Machine-learning estimates, not calculations

Crystal	Theory	Work of separation [J/m²]
Cmcm LaRh(001) on Cmcm YGe3(010)	surrogate r2SCAN+rVV10	2.87